Compound & Space group & Theory & Result \\
\hline
Ag$_4$GaTiZr$_2$ & #164 & ML-r²SCAN & elastic stiffness constant C$_{33}$ 190 GPa \\
SrTi2Zn5 & Immm & ML-r²SCAN & root mean square (RMS) electron velocity on the Fermi surface 3.51 ×10⁵ m/s \\